At the ML-r2SCAN meta-GGA level, Ba3Ni4Si4 (space group Immm) shows an electrical resistivity at 300 K of 61 μΩ·cm.